Estimates, from a fitted model

# ML-estimated formation enthalpy [eV/at.]; ML-estimated elastic modulus [gigapascals]
HgRb$_{4}$Br$_{6}$ | -1.64, 15.4
AuMg$_{2}$N$_{2}$Br | -0.64, 79
HgCl$_{0.9}$Br$_{0.1}$ | -0.67, 20.7
AgSbCl$_{6}$ | -0.81, 17.0
Mn$_{3}$NaF$_{7}$ | -2.95, 72
K2NdNaCl6 | -2.41, 25.2
SmCsP$_{4}$O$_{12}$ | -2.78, 65
CoBr$_{3}$ (cobalt tribromide) | -0.59, 23.3
Cd3PBrO4 | -1.68, 64
CuCd | -0.04, 76
La2STe2 | -2.02, 66
Sn$_{2}$NbSm$_{2}$Cl$_{3}$O$_{8}$ | -2.68, 107
MoBaGeO$_{5}$ | -2.39, 120
Ni$_{2}$Nb$_{3}$ | -0.18, 220
La2EuBeO5 | -3.52, 166
LaSeI | -2.06, 44.0
SbAu | -0.05, 52
MnBrO$_{4}$ | -0.78, 49.8
Br$_{3}$CuRb | -1.14, 18.9
Ba3O4 | -2.59, 72
ZnH2 | 0.04, 39.4
SmBr$_{3}$O$_{9}$ | -0.68, 46.8
Ni3Cd (Cmmm) | -0.01, 146
RhBr$_{3}$ (rhodium bromide) | -0.59, 35.1
Li0.7K0.3BF4 | -3.21, 20.2
HfSn$_{0.82}$Zn$_{2.18}$ | -0.35, 141
Ba3Ce3MnS10 | -2.21, 65
SnAlCaO$_{4}$F | -3.01, 156
ErBrO | -3.28, 67
AlOW | -1.31, 304
In$_{4}$Sr$_{2}$Ba$_{6}$As$_{7}$ | -1.02, 55
MnNa$_{2}$Si$_{4}$S$_{10}$ | -1.00, 35.9